Estimates for ideal, clean interfaces

Ti2GaC(10-10)/LaCuO3(10-14) junction by ML-predicted r2SCAN+rVV10 -> interfacial work of separation 3 J/m^2
YH2(110)/ZrS(001) junction by ML-predicted r2SCAN+rVV10 -> interfacial work of separation 1.4 J/m^2
CoSn2(110)/Fe(110) junction by ML-predicted r2SCAN+rVV10 -> interfacial work of separation 2.9 J/m^2
ZnSiAs2(100)/La4Ti3O12(10-14) junction by ML-predicted r2SCAN+rVV10 -> interfacial work of separation 1.2 J/m^2